Machine-learning estimates, not calculations

bismuth(01-12)/zirconium(0001) interface / surrogate r2SCAN+rVV10 / separation work: 2.7 J m⁻²
lanthanum oxyfluoride (001)/magnesium germanium phosphide (001) interface / surrogate r2SCAN+rVV10 / separation work: 1.6 J m⁻²
bismuth oxytelluride (103)/lanthanum fluoride selenide (10-10) interface / surrogate r2SCAN+rVV10 / separation work: 0.5 J m⁻²
P42/mnm Ti2N(110) on P63/mmc MgMoN2(0001) / surrogate r2SCAN+rVV10 (remark: this method failed a lab check: work of separation) / separation work: 3 J m⁻²